Ag3SbPd30Au4 in P4/nmm
functional: ML-r2SCAN
Debye characteristic temperature: 259 K

Zr5Bi in C2/m
functional: ML-r2SCAN
Debye characteristic temperature: 245 K

SrInZn in P6_3mc
functional: ML-r2SCAN
Debye characteristic temperature: 247 K

LaNiGa3O7 in Cmme
functional: ML-r2SCAN+U
Debye characteristic temperature: 457 K

Nd8NSe4S3 in R-3m
functional: ML-r2SCAN
Debye characteristic temperature: 306 K

Y2AsSe in R-3m
functional: ML-r2SCAN
Debye characteristic temperature: 348 K

CaIr2SiSb in I4mm
functional: ML-r2SCAN
Debye characteristic temperature: 322 K

Li4VS4 in I-42m
functional: ML-r2SCAN
Debye characteristic temperature: 334 K

Sr2RhSn in Amm2
functional: ML-r2SCAN
Debye characteristic temperature: 179 K

CaRhMn4 in F-43m
functional: ML-r2SCAN
Debye characteristic temperature: 370 K

GaSiS in R-3m
functional: ML-r2SCAN+rVV10
Debye characteristic temperature: 344 K

AgIrTe4 in P2/m
functional: ML-r2SCAN+rVV10
Debye characteristic temperature: 208 K

TiTeSe in P3m1
functional: ML-r2SCAN+rVV10
Debye characteristic temperature: 219 K

CaPt2Al2 in I4/mmm
functional: ML-r2SCAN
Debye characteristic temperature: 253 K

Ta3NbPd8 in Immm
functional: ML-r2SCAN
Debye characteristic temperature: 332 K

Ba6Y2Hf4O17 in P6_3/mmc
functional: ML-r2SCAN
Debye characteristic temperature: 390 K

TiCuI4 in Pmmm
functional: ML-r2SCAN
Debye characteristic temperature: 149 K

Ba2AgAuO4 in C2/m
functional: ML-r2SCAN
Debye characteristic temperature: 249 K

C26H36N4O6 in P-1
functional: ML-r2SCAN+rVV10
Debye characteristic temperature: 345 K

Al7Pt3 in Pmm2
functional: ML-r2SCAN
Debye characteristic temperature: 347 K

Ca4Ag5Sc3 in Cm
functional: ML-r2SCAN
Debye characteristic temperature: 225 K

Ti4VO8 in P1
functional: ML-r2SCAN
Debye characteristic temperature: 608 K

Mg(N3)2·6H2O in Fmmm
functional: ML-r2SCAN
Debye characteristic temperature: 408 K

TbCoGe2 in Cmcm
functional: ML-r2SCAN
Debye characteristic temperature: 303 K

Sc2FeAlO6 in R3
functional: ML-r2SCAN+U
Debye characteristic temperature: 716 K

Ti3Ni3In2 in R3m
functional: ML-r2SCAN
Debye characteristic temperature: 364 K

C6H7N2KO6 in P-1
functional: ML-r2SCAN+rVV10
Debye characteristic temperature: 347 K

BiZr2TiO8 in Cmmm
functional: ML-r2SCAN+U
Debye characteristic temperature: 537 K

Ca2Ni3ZnAl4 in P-4m2
functional: ML-r2SCAN
Debye characteristic temperature: 305 K

CaLa2Mg2Cu4Rh in Imm2
functional: ML-r2SCAN
Debye characteristic temperature: 232 K

TaCoGa2 in P63/mmc
functional: ML-r2SCAN
Debye characteristic temperature: 395 K

ScFe5Pd2Pt in Cmmm
functional: ML-r2SCAN
Debye characteristic temperature: 337 K